formula & symmetry & method & result \\
\hline
Sc6Ti4Fe8Ir3Pd3 & R-3m & ML-r2SCAN & E$_{coh}$ 5.26 eV/atom \\
rhombohedral Ca$_2$La$_6$Cr$_4$PtN$_3$ & R3, no. 146 & ML-r2SCAN & spectral width of the hyperbolic regime 0.000 eV \\